Estimated by a model fitted to DFT

WSi2 (001) on top of BaBr2 (101); surrogate r2SCAN+rVV10 (remark: this method failed a lab check: work of separation); separation work: 0.5 J/m^2
Fdd2 Au2O3(100) on F-43m InSb(110); surrogate r2SCAN+rVV10; separation work: 3 J/m^2
Pmc21 ScAlN2(110) [wurtzite (10-10)] on Fm-3m KI(100); surrogate r2SCAN+rVV10; separation work: 0.8 J/m^2
AlP (110) on top of Ca3WO6 (010); surrogate r2SCAN+rVV10; separation work: 2 J/m^2
tetragonal MoO2 (101) on top of Ba3P2O8 (0001); surrogate r2SCAN+rVV10 (remark: this method failed a lab check: work of separation); separation work: 0.6 J/m^2
Mg (0001) on top of NdGa2 (0001); surrogate r2SCAN+rVV10; separation work: 1.7 J/m^2
Tc (10-11) on top of CuCl (110); surrogate r2SCAN+rVV10 (remark: this method failed a lab check: work of separation); separation work: 2.2 J/m^2
F-43m GaSb(111)B on Fm-3m PbS(111); surrogate r2SCAN+rVV10; separation work: 0.9 J/m^2
Pt3Si (110) on top of W5Si3 (101); surrogate r2SCAN+rVV10; separation work: 3.8 J/m^2
P4/nmm InBi(001) on Fd-3m YNi2(100); surrogate r2SCAN+rVV10; separation work: 2.2 J/m^2
HoMg (100) on top of Sc2Se3 (001); surrogate r2SCAN+rVV10 (remark: this method failed a lab check: work of separation); separation work: 1.9 J/m^2
YCu5 (10-10) on top of V2AlC (0001); surrogate r2SCAN+rVV10; separation work: 3.6 J/m^2
Fm-3m ZrC(100) on P4/mmm MnAl(001); surrogate r2SCAN+rVV10; separation work: 2.9 J/m^2
TiN (100) on top of NaMgAs (101); surrogate r2SCAN+rVV10 (remark: this method failed a lab check: work of separation); separation work: 0.9 J/m^2
BaSnO3 (100) on top of LaP (100); surrogate r2SCAN+rVV10; separation work: 2.8 J/m^2
P-3m1 Tm2O2S(0001) on Pmc21 InGaN2(010) [wurtzite (10-10)]; surrogate r2SCAN+rVV10; separation work: 1.7 J/m^2
P6422 TaSi2(10-11) on P2/c ZnWO4(010); surrogate r2SCAN+rVV10 (remark: this method failed a lab check: work of separation); separation work: 1.1 J/m^2
Cd(0001) on SiC(11−20) (4H structure); surrogate r2SCAN+rVV10 (remark: this method failed its lab check); ideal work of separation (W_sep): 1.4 J/m^2
TiH2 (101) on top of LaCuO3 (11-20); surrogate r2SCAN+rVV10; separation work: 3.5 J/m^2
Mo3Al2C (110) on top of Rb2ZnCl4 (001); surrogate r2SCAN+rVV10 (remark: this method failed a lab check: work of separation); separation work: 0.7 J/m^2
LuNbO4 (22-1) on top of cubic HfO2 (111); surrogate r2SCAN+rVV10; separation work: 2.6 J/m^2
V3S (100) on top of BaZrN2 (001); surrogate r2SCAN+rVV10 (remark: this method failed a lab check: work of separation); separation work: 1.8 J/m^2
Zr5Al3C (10-10) on top of Sr3SiO (100); surrogate r2SCAN+rVV10 (remark: this method failed a lab check: work of separation); separation work: 1.2 J/m^2
P-6m2 MoP(0001) on Pm-3m SrMg(100); surrogate r2SCAN+rVV10; separation work: 2.5 J/m^2